Estimates for ideal, clean interfaces

crystal & theory & work of separation [J/m²] \\
\hline
hafnium monosilicide (110) on a SrPd$_{2}$(100) substrate & estimated r²SCAN+rVV10 & 2.6 \\